Estimates, from a fitted model

ML-estimated Debye temperature [kelvins]
AlP2Rh2 is 369
Fe2.59Tb0.05SnTe2 is 211
NiSeTe is 233
Mg2YI4O8 is 266
CaAl2C2 is 750
ScSiS3 is 308
ScSiPd3 is 286
In2(FeSi)3 is 435
Ba2.85Nd0.15Sn2As4 is 213
O2AsNi is 393
Tb0.41Y0.59MnSi is 382
LuCd0.97Ag0.03Cu4 is 268
LaSbNiB (P4/nmm) is 305
GaP0.9Sb0.1 is 413
Zr2.99Sn1.01 is 230
CsPdCl3 (Pm-3m) is 173